Machine-learning estimates, not calculations

1. bixbyite indium oxide, Re_In-Ca_In complex: surrogate HSE06 hybrid DFT complex binding energy (Ca_In′ + Re_In••• -> (Ca_In-Re_In)••, isolated defects minus complex) 1.33 eV
2. MgO (Fm-3m), As on O's site next to Na on Mg's site: surrogate HSE06 hybrid DFT complex binding energy (As_O• + Na_Mg′ -> (As_O-Na_Mg)×, isolated defects minus complex) 0.71 eV
3. hafnon (hafnium silicate), Zr_Si-F_O complex: ML-HSE06 hybrid DFT complex binding energy (F_O• + Zr_Si× -> (F_O-Zr_Si)•, isolated defects minus complex) 0.48 eV
4. β-Si3N4 (P63/m), O on N's site next to interstitial Cr: ML-estimated HSE06 hybrid DFT complex binding energy (O_N• + Cr_i• -> (O_N-Cr_i)••, isolated defects minus complex) -0.52 eV